Machine-learning estimates, not calculations

compound & method & remark & work of separation [J/m²] \\
\hline
P6/mmm HfB2(10-11) on P63/mmc Hf2S(0001) & estimated r2SCAN+rVV10 & - & 4.34 \\
P63/mmc PtSb(10-10) on Pnma SrHfO3(010) & estimated r2SCAN+rVV10 & this method failed a lab check: work of separation & 0.6 \\
orthorhombic Ir$_3$Si$_4$ (100)/tetragonal HfO$_2$ (001) interface & estimated r2SCAN+rVV10 & this method failed a lab check: work of separation & 1.62 \\
cubic ScPt$_3$ (100)/orthorhombic In$_4$Se$_3$ (010) interface & estimated r2SCAN+rVV10 & this method failed a lab check: work of separation & 1.39 \\
orthorhombic CrB (111)/rhombohedral RbDyS$_2$ (10$\bar{1}$1) interface & estimated r2SCAN+rVV10 & this method failed a lab check: work of separation & 1.04 \\
Fm-3m YB12(111) on P63/mmc Ti2GaC(0001) & estimated r2SCAN+rVV10 & - & 8.44 \\
Fd-3m LaMg2(100) on Pm-3m NdZn(111) & estimated r2SCAN+rVV10 & - & 2.09 \\
interface between Zr (0001) and Ta$_2$C (01$\bar{1}$2) (anti-CdI2 structure) & estimated r2SCAN+rVV10 & this method has passed no lab check, and failed one on pairs that react & 3.98 \\
orthorhombic Cr$_3$C$_2$ (001)/cubic AlP (110) interface & estimated r2SCAN+rVV10 & this method failed a lab check: work of separation & 2.84 \\
tetragonal Pt$_2$Si (100)/cubic La$_2$O$_3$ (110) interface & estimated r2SCAN+rVV10 & this method failed a lab check: work of separation & 1.43 \\
interface between Cu$_3$Au (111) and NaTaO$_3$ (001) (orthorhombic perovskite structure) & estimated r2SCAN+rVV10 & this method failed a lab check: a work of adhesion's change between two substrates & 0.77 \\
hexagonal TaB$_2$ (0001)/cubic BP (111)A interface & estimated r2SCAN+rVV10 & this method failed a lab check: work of separation & 4.58 \\
cubic AuZn (110)/cubic Li (100) interface & estimated r2SCAN+rVV10 & - & 2.27 \\
tetragonal Ta$_3$B$_2$ (100)/tetragonal RbN$_3$ (100) interface & estimated r2SCAN+rVV10 & this method failed a lab check: work of separation & 1.24 \\
Fddd TiGe2(111) on P63/mmc AlTi4N3(0001) & estimated r2SCAN+rVV10 & - & 3.84 \\
cubic BaSnO$_3$ (100)/hexagonal WSe$_2$ (0001) interface & estimated r2SCAN+rVV10 & - & 0.54 \\